Learned estimates of DFT results for materials that may not exist.

- Ca0.5Pb0.5ZrO3/SrHfO3 (substrate: NdScO3(001)): an ML model of a dielectric-dependent hybrid + spin-orbit coupling (remark: this method failed a lab check) ΔE_v (Ca0.5Pb0.5ZrO3 relative to SrHfO3) 1.57 eV
- Al in Pm-3n, no. 223, dilute Ag impurity: ML-r2SCAN impurity solution energy relative to its pure element 0.14 eV
- 3C-Ag(111) contact to rhombohedral KLaO2(0001): ML-r2SCAN+rVV10 with HSE06 band edges (remark: this method failed a lab check) electron barrier height 4.45 eV
- (011) Cu2GeNiSnTe4 surface in P1, no. 1: ML-r2SCAN+rVV10 γ_surf 0.50 J m-2
- amorphous SiO2/HfO2 with a mixed-oxide dipole layer (75% Ho, 25% Po): ML-r2SCAN (remark: a learned potential made the glass; this method failed a lab check; the HfO2 is largely crystalline) threshold voltage shift ΔV_th -0.663 V
- cubic CdF2(110)/monoclinic HgCdO2(100) junction: ML-r2SCAN+rVV10 with HSE06 band edges ΔE_v (CdF2 relative to HgCdO2) -2.91 eV
- RuRh in Pm-3m, (100) surface: ML-RPBE E_ads(O) from RPBE 0.03 eV
- C26H31NO4 in P1, no. 1: ML-HSE06 high-frequency dielectric constant 2.61
- NaNbO3/YIn0.75Lu0.25O3 (substrate: LaScO3(001)): an ML model of a dielectric-dependent hybrid + spin-orbit coupling (remark: this method failed a lab check) ΔE_c (YIn0.75Lu0.25O3 relative to NaNbO3) 2.16 eV
- cubic GaAs(110) covered by cubic ZnS(111)A: ML-r2SCAN+rVV10 (remark: this method failed a lab check) work of separation 0.83 J m-2
- Pd3Tl/a-HfO2 gate stack: ML-r2SCAN (remark: a learned potential made the glass; this method failed a lab check) WF_eff 4.59 eV
- AgZnAuSiS4 in I-4, (103) surface: ML-r2SCAN+rVV10 γ_surf 0.56 J m-2
- Ag18Ga4Mg6Sr3Zn6 in I4/mmm, no. 139: ML-r2SCAN ΔH_f -0.19 eV/atom
- AcPS in Pnma, no. 62, P/S site exchange, charge: 0: ML-r2SCAN ΔE for site exchange of a nearby atom pair 2.43 eV
- IrLa2NiO6 in P2_1/c, no. 14: ML-r2SCAN+U conduction-band effective mass 5.4 m₀
- monolayer α-In2Se3 (tetrahedral In down) on ZrN(100): ML-r2SCAN+rVV10 with HSE06 band edges (remark: this method failed a lab check) electron barrier height -0.02 eV
- Al0.1875Ga0.8125As/GaAs0.4375P0.5625 (substrate: GaAs(001)): ML-HSE06 + spin-orbit coupling (remark: this method failed a lab check) ΔE_v (Al0.1875Ga0.8125As relative to GaAs0.4375P0.5625) 0.05 eV
- CuF3Na in C2/m, no. 12: ML-r2SCAN+U ΔH_f -2.33 eV/atom
- Pb2HfO4 in Aea2, Hf on O's site: ML-DD-RSH-CAM (remark: further charges may be stable) (-/0) charge transition level above the VBM 3.10 eV
- Fm-3m VN(100) on C2/m MgMoO4(110): ML-r2SCAN+rVV10 with HSE06 band edges (remark: this method failed a lab check) electron barrier height 0.77 eV
- Ga2AsP(001) covered by GdB6: ML-r2SCAN with HSE06 band edges (remark: this method failed a lab check; 4f levels left out) electron barrier height 0.74 eV
- a-(Sc2O3)0.333(SiO2)0.611(Ta2O5)0.056: ML-HSE06 (remark: a learned potential made the glass) estimated E_g including tail states 5.41 eV
- GeNb3O9 in Cc, no. 9: ML-r2SCAN+U and HSE06 static relative permittivity 40.3
- Pb0.5Sr0.5Zr0.25Ti0.75O3/KNbO3 (substrate: SrTiO3(001)): an ML model of a dielectric-dependent hybrid + spin-orbit coupling (remark: this method failed a lab check) ΔE_c (KNbO3 relative to Pb0.5Sr0.5Zr0.25Ti0.75O3) -0.68 eV